Surrogate-model predictions

At the ML-predicted r²SCAN+rVV10 level, TiN(001) on top of scheelite-type LiYF$_4$(101) (remark: this method failed a lab check: a work of adhesion's change between two substrates) shows a work of separation (WoS) of 0.58 J/m^2.
At the ML-predicted r²SCAN+rVV10 level, tetragonal Pt$_2$Si(101) on top of monoclinic CuAl(001) shows a work of interfacial separation of 2.76 J/m^2.
According to ML-predicted r²SCAN+rVV10, Fd-3m Fe3O4(110) on P-6m2 NbN(10-10) has a work of interfacial separation of 1.88 J/m^2.
At the ML-predicted r²SCAN+rVV10 level, hexagonal AlB$_2$(0001) on top of rhombohedral Ga$_2$O$_3$(10-11) (remark: this method failed a lab check: work of separation) shows a work of interfacial separation of 2.56 J/m^2.
According to ML-predicted r²SCAN+rVV10, rhombohedral Pt$_2$Te$_3$(0001) on top of tetragonal Nb$_4$O$_5$(101) has a work of interfacial separation of 1.15 J/m^2.
At the ML-predicted r²SCAN+rVV10 level, cubic MgPd(110) on top of orthorhombic ZrPtGe(001) shows a work of interfacial separation of 2.79 J/m^2.
According to ML-predicted r²SCAN+rVV10, α-Tl(10-10) on top of rhombohedral Ni$_3$S$_2$(01-12) has a work of interfacial separation of 1.67 J/m^2.
At the ML-predicted r²SCAN+rVV10 level, rhombohedral SrSn$_2$As$_2$(0001) on top of cubic ZrRu(110) shows a work of interfacial separation of 1.87 J/m^2.